Approximate values: calculated results with some random noise added.

Note that the approximate HSE06 + SOC change in electron Schottky barrier height for P for Ge in plane 4 (site 3, with 1 Ge and 3 Si as neighbours) at a contact of amorphous Ti0.50(Si,Ge)0.50 on Si0.5Ge0.5, sample 2 is -0.6 eV.
For the V_O–N_O complex in polar orthorhombic HfO₂ (Pca2₁, #29) (remark: N_O–v_O(+6) may not be converged; a level of N_O–v_O may be missing), approximate PBE0 gives the binding energy E_b for N_O•••• + V_O•• ⇌ (N_O–V_O)•••••• (energy cost of separating the pair) as about -0.27 eV.
The (2+/0) defect level above the top of the valence band for the La_Hf–C_O complex in monoclinic HfO₂, according to approximate DFT-r2SCAN, is about 2.19 eV.
The approximate r2SCAN+rVV10 prediction for the work of separation W_sep of B-terminated W₂B(001) (CuAl2 type) with a RuAl(110) overlayer is about 3.68 J/m2.
With the approximate DFT-HSE06 functional, the interstitial site energy at the interface, referenced to the main interface site for interstitial Na at the Si/Si₀.₇₅Ge₀.₂₅(001) interface (areal density 1.66 × 10¹⁴ cm⁻²) (remark: the alloy is an ordered stand-in) works out to 0.04 eV.
With exchange and correlation described by approximate DFT-HSE06, the metastable (2+/1+) defect level below the bottom of the conduction band for Si on Al's site next to interstitial H in alpha-Al2O3 (R-3c) is about 2.43 eV.
For migration of the In_Zr–V_Zr pair in rock salt ZrN, we find the approximate DFT-r2SCAN highest saddle-point energy for solute jumps to be about 1.64 eV.
The entry for Al in place of Ge or Si at the interface of Ge on Si0.25Ge0.75(001) (1.59×10¹⁴ per cm²) (remark: the alloy is an ordered stand-in) records the approximate DFT-r2SCAN solute segregation energy ΔE_seg referenced to a bulk-like site in Ge as about -0.1 eV.
Question: For the Si_Ge–B_Ge complex in diamond-cubic Ge (Fd3̄m, #227), what is the binding energy E_b for neutral pair from neutral constituents (energy cost of separating the pair) in approximate DFT-HSE06? Answer: about -0.2 eV.
The predicted Schottky barrier height for electrons for Pt2Si on Si(110), with segregated Sr (remark: this method failed its lab check), using approximate r2SCAN with HSE06 band edges, is 0.83 eV.
When Ga_Ge or Ga_Si at the Si₀.₅Ge₀.₅/Si(110) interface (areal density 1.19 × 10¹⁴ cm⁻²) (remark: the alloy is an ordered stand-in) is treated with approximate DFT-r2SCAN, the energy at the Si site in the second atomic layer of Si₀.₅Ge₀.₅ relative to the main interface site is 0.0 eV.
Within the approximate DFT-r2SCAN approximation, the energy to transfer the dopant from the InP interior to the interface for S in place of As or P at the interface of In0.5Al0.5As on InP(001) (1.43×10¹⁴ per cm²) takes the value about 0.00 eV.
The ΔE_c (second layer relative to the first layer) that approximate HSE06 + SOC assigns to the Al₀.₉₃₇₅Ga₀.₀₆₂₅As₀.₇₅Sb₀.₂₅/GaAs heterojunction (substrate: GaAs(001)) is -0.17 eV.
[approximate DFT-r2SCAN] The ΔE vs. main interface site (Si site, Si interior) for B_Ge or B_Si at the Si₀.₇₅Ge₀.₂₅/Si(001) interface (areal density 1.69 × 10¹⁴ cm⁻²) (remark: the alloy is an ordered stand-in) is about 0.06 eV.
The approximate DFT-r2SCAN E(d = 3.68 Å) − E(nearest pair) for q = +1 (lowest found) for Sr on La's site next to a vacancy of O in hexagonal La2O3 (P-3m1) is about 0.49 eV.
Using approximate DFT-HSE06, we find that the binding energy E_b for neutral pair from neutral constituents (energy cost of separating the pair) for the Cᵢ–Ge_Si complex in Si-I is 0.2 eV.
With approximate DFT-r2SCAN, the migration barrier in the (0 0 1) plane for diffusion of interstitial Ti in wurtzite BeO (q=+2, unpaired electrons: 2) is about 1.11 eV.
Note on the Σ5(210) grain boundary of Co doped interstitially with S at site 1: segregation energy per point defect with approximate r2SCAN (Ansatz, relaxing) is -1.7 eV.
